Subject: Sn2SeS ML-estimated band gap
Hi, the value is 0.87 eV.
We note that Sn0.9Ge0.1Se has an ML-estimated band gap E_g of 1.00 eV.
KRb2VSe4 is characterized by a room-temperature ML-estimated band gap E_g of 1.9 eV.
Worth remembering: C0.46Ge0.54 has an ML-estimated band gap of 2.33 electronvolts.
OK so CrNbS4 has an ML-estimated band gap of 0.89 electron volts.
At 300 K, Cs2Na0.89Ag0.11ErCl6 has an ML-estimated band gap E_g of 5.22 electronvolts.
The ML-estimated fundamental band gap of Sc0.7Sb0.3TlS2 is roughly 0.98 eV.
The ML-estimated band gap E_g of TiIr0.94Mg0.06Sb is of order 1.64 electron-volts.
Figure 3. Structure of Rb6SF4, whose ML-estimated band gap is 4.60 eV.
This thesis concerns Re4As4.86Sb1.14S3, which has an ML-estimated bandgap of 0.62 electron volts.
Update: K2ZrF2(SeO3)2 ML-estimated band gap energy is 4.7 eV.
CaAl2Sn2Se2S4    ML-estimated band gap energy    1.9 eV
For AgCdAlSe3 (space group Cm): ML-estimated forbidden gap ≈ 1.87 electronvolts
Furthermore, NaGa0.2Al0.8Ge3Se8 exhibits an ML-estimated E_g of 2.35 eV.
Here, BaSr3Cl6O has an ML-estimated bandgap of 6.17 eV.
Na2Nd2Hf3O10 is described by an ML-estimated energy gap of 4.9 electron volts.